ML estimates for possibly hypothetical materials (not calculations)

With ML-r2SCAN+U and HSE06, we obtain for Fe<sub>2</sub>I<sub>8</sub>Sb (space group Cm) an electronic permittivity of 5.6.